Task: estimate the ML-r2SCAN with hybrid band edges result for amorphous Sc0.9Nb0.1O1.6 on 4H-SiC (remark: a learned potential made the glass; this method failed a lab check).
Answer: conduction band offset (insulator minus the semiconductor) 0.26 eV

Task: estimate the ML-r2SCAN with hybrid band edges result for amorphous Lu0.7Al0.3O0.91N0.39 on Si (remark: a learned potential made the glass; this method failed a lab check).
Answer: conduction band offset (insulator minus the semiconductor) 1.36 eV